Estimates from a network trained on simulations for real and hypothetical materials.

[ML-r2SCAN+rVV10] amorphous Si67B26K7 oxide (remark: a learned potential made the glass): E = 45 GPa
[ML-r2SCAN+rVV10] Zr25.4W4.8Hf1.6O68.3 glass (remark: a learned potential made the glass): E = 118 GPa
[ML-r²SCAN] glassy nickel-lanthanum-phosphorus (55 at.% Ni, 40 at.% La and 5 at.% P) (remark: a learned potential made the glass; the modulus is about 15% above a fully relaxed glass's): E = 47 GPa
[ML-r2SCAN+rVV10] Al20.3Si12.7P3.3O63.8 glass (remark: a learned potential made the glass): E = 94 GPa
[ML-r2SCAN+rVV10] amorphous In14Sb2Se84 (remark: a learned potential made the glass): E = 18 GPa
[ML-r2SCAN+rVV10] tin-selenium glass (69 at.% Sn and 31 at.% Se) (remark: a learned potential made the glass): E = 36 GPa
[ML-r2SCAN+rVV10] P20.7Al6.2Zr4O69.1 glass (remark: a learned potential made the glass): E = 63 GPa
[ML-r2SCAN+rVV10] Sn27In3.8Ga3.8O65.4 glass (remark: a learned potential made the glass): E = 128 GPa
[ML-r2SCAN+rVV10] Si16.3Al13.2P5.2O65.3 glass (remark: a learned potential made the glass): E = 75 GPa
[ML-r2SCAN+rVV10] amorphous Pb53Zn38Zr9 oxynitride with 23% N (remark: a learned potential made the glass): E = 47 GPa
[ML-r2SCAN+rVV10] In21.3Ta10.6Ca4.8O63.3 glass (remark: a learned potential made the glass): E = 99 GPa
[ML-r2SCAN+rVV10] Hf30.8In3O66.2 glass (remark: a learned potential made the glass): E = 147 GPa
[ML-r²SCAN] glassy iron-boron (63 at.% Fe and 37 at.% B) (remark: a learned potential made the glass; the modulus is about 15% above a fully relaxed glass's): E = 223 GPa
[ML-r2SCAN+rVV10] amorphous As27Sb28La24Se21 (remark: a learned potential made the glass): E = 40 GPa
[ML-r2SCAN+rVV10] zirconium-germanium-arsenic glass (45 at.% Zr, 38 at.% Ge and 17 at.% As) (remark: a learned potential made the glass): E = 99 GPa
[ML-r2SCAN+rVV10] P26.15Nb2.01Al0.57O71.26 glass (remark: a learned potential made the glass): E = 58 GPa
[ML-r2SCAN+rVV10] Ga18.2Sn11.9Zn9.5O60.5 glass (remark: a learned potential made the glass): E = 118 GPa
[ML-r²SCAN] amorphous Ga56Ti44 (remark: a learned potential made the glass; the modulus is about 15% above a fully relaxed glass's): E = 112 GPa
[ML-r²SCAN] amorphous Ni75In23Co2 (remark: a learned potential made the glass; the modulus is about 15% above a fully relaxed glass's): E = 94 GPa
[ML-r2SCAN+rVV10] germanium-antimony-tellurium glass (41 at.% Ge, 28 at.% Sb and 31 at.% Te) (remark: a learned potential made the glass): E = 35 GPa
[ML-r²SCAN] glassy titanium-yttrium (54 at.% Ti and 46 at.% Y) (remark: a learned potential made the glass; the modulus is about 15% above a fully relaxed glass's): E = 48 GPa
[ML-r2SCAN+rVV10] amorphous N55Si32O13 at 3.077 g/cm³ (remark: a learned potential made the glass): E = 286 GPa
[ML-r2SCAN+rVV10] amorphous Si74Au15Zn11 oxide (remark: a learned potential made the glass): E = 61 GPa
[ML-r2SCAN+rVV10] germanium-arsenic-selenium glass (6 at.% Ge, 39 at.% As and 55 at.% Se) (remark: a learned potential made the glass): E = 15 GPa